Machine-learning estimates, not calculations

Task: estimate the surrogate HSE06 result for Co migration by the interstitial mechanism in BN [F-43m] (zinc-blende, charge 0).
Answer: migration barrier 0.68 eV

Q: What does ML-HSE06 give for a Hf–Ni defect pair (Hf<sub>O</sub>–Ni<sub>i</sub>) in hafnium oxide (HfO<sub>2</sub>) [No. 29] (remark: shallow levels aren't counted)?
A: The (4-/3-) thermodynamic transition level above the valence band edge is 5.68 eV.

Q: What does surrogate r²SCAN give for Ta<sub>i</sub> diffusion in corundum Al<sub>2</sub>O<sub>3</sub> (net charge 0)?
A: The migration barrier is 2.17 eV.

Task: estimate the ML-predicted HSE06 result for a Hf–Li defect pair (HfGa–LiGa) in α-GaN (remark: shallow levels aren't counted).
Answer: (0/+) thermodynamic transition level below the conduction band edge 3.07 eV

Q: What does estimated r²SCAN give for vacancy-mediated I diffusion on the O sublattice in monoclinic ZrO<sub>2</sub> (singly positive)?
A: The migration barrier is 2.83 eV.

Task: estimate the ML-predicted HSE06 result for a F–Cu defect pair (F<sub>O</sub>–Cu<sub>i</sub>) in quartz (SiO<sub>2</sub>) [No. 154].
Answer: binding energy E<sub>b</sub> (neutral defects, energy released on pairing) 4.15 eV

Q: What does surrogate HSE06 give for an O substitutional on P next to an interstitial vanadium atom in zinc-blende InP [No. 216]?
A: The binding energy E<sub>b</sub> (O<sub>P</sub> (q = +1) + vanadium<sub>i</sub> (q = +2) → (O<sub>P</sub>–vanadium<sub>i</sub>) (q = +3), energy released on pairing) is -0.2 eV.

Task: estimate the ML-estimated HSE06 result for a Te–Na defect pair (Te<sub>Si</sub>–Na<sub>i</sub>) in diamond cubic Si (remark: shallow levels aren't counted).
Answer: (+/2+) thermodynamic transition level above the valence band edge 0.36 eV

Task: estimate the ML-estimated HSE06 result for P<sub>i</sub> diffusion in cuprite Cu<sub>2</sub>O (triply positive).
Answer: migration barrier 1.11 eV

Task: estimate the surrogate HSE06 result for a Mo–Zr defect pair (MoIn–ZrIn) in CuAu-I ordered InGaAs<sub>2</sub> [No. 115] (ordered arrangement of the alloy atoms) (remark: shallow levels aren't counted).
Answer: (+/2+) thermodynamic transition level above the valence band edge 0.31 eV

Task: estimate the ML-estimated HSE06 result for In on Sn's site next to Si on Sn's site in rutile SnO2 [P42/mnm].
Answer: binding energy E<sub>b</sub> (Fermi level in the middle of the gap, energy released on pairing) 0.2 eV

Task: estimate the ML-predicted r²SCAN result for vacancy-mediated Br diffusion on the O sublattice in hexagonal La<sub>2</sub>O<sub>3</sub> (singly positive).
Answer: migration barrier 2.83 eV